# Machine-learning estimates for known or invented materials

When V$_{4}$YCa$_{3}$O$_{12}$ (Pm) is calculated with ML-r2SCAN+U, the crystallographic density D$_{x}$ is 4.64 g/cc. We ran ML-r2SCAN on AgPt$_{3}$La$_{2}$P$_{4}$ (P$\bar{4}$m2) and found that its crystallographic density D$_{x}$ is 9.9 g/cc.